These calculated values have been blurred a little, so none is exact

## cubic InP in F-43m, interstitial H adjacent to Se on the P sublattice
approximate HSE06 results
location of ε(+2/0) above the valence band edge: 0.39 eV

## BN in P63/mmc, Mg migration by the interstitial mechanism, hexagonal, charge +2
approximate r2SCAN results
migration enthalpy (within the (0 0 1) plane): 0.79 eV

## MgO in Fm-3m, Cd migration by the vacancy mechanism, rock-salt, on Mg's site, paired with a vacancy of Mg, charge -2
approximate r2SCAN results
migration barrier (in all three dimensions): 1.63 eV

## 4H-SiC, Ga on Si's site next to a vacancy of Si
approximate HSE06 results
remark: Ga_Si–v_Si(-1) can rearrange into a lower defect; Ga_Si–v_Si can rearrange into a lower defect; v_Si can rearrange into a lower defect
reaction energy gain for Ga_Si(-1) + v_Si(0) → Ga_Si–v_Si(-1): -0.31 eV

## monoclinic ZrO2, +3 state of interstitial Mn atoms, unpaired electrons: 4
approximate HSE06 results
migration enthalpy (along [1 0 1]): 2.72 eV

## wurtzite GaN in P63mc, first-neighbour pair formed by one Zn atom in place of a host Ga atom and the C-on-Ga substitution
approximate HSE06 results
binding energy (Fermi level at mid-gap): 0.73 eV

## α-Al2O3 in R-3c, Ca-on-Al substitution adjacent to the O monovacancy
approximate HSE06 results
charge-conserving binding energy for Ca_Al(-1) + v_O(+1) → Ca_Al–v_O(0): 1.5 eV

## MoS2 in P63/mmc, interstitially diffusing Ag in charge state +1, bulk 2H
approximate HSE06 results
migration barrier (within the (0 0 1) plane): 0.47 eV

## wurtzite AlN, Be_Al substitution paired with Sc at an Al site
approximate HSE06 results
neutral binding energy: 0.25 eV

## Co in P63/mmc, Co-site Sn with an adjacent Co vacancy, hcp
approximate r2SCAN results
migration barrier (in all three dimensions): 1.09 eV

## alpha-quartz SiO2 in P3221, complex of an As_Si substitution and a vacancy on the O site
approximate HSE06 results
remark: the host may rearrange around As_Si–v_O(+1)
binding energy (positive if they attract) (Fermi level at mid-gap): 3.1 eV

## rhombohedral LaAlO3 in R-3c, 1NN complex of a vacancy on the O sublattice with a single Al vacancy
approximate HSE06 results
remark: the host may rearrange around v_Al–v_O(+1); the host may rearrange around v_Al(-1)
binding energy of the complex formed via v_Al(-1) + v_O(+2) → v_Al–v_O(+1): 2.2 eV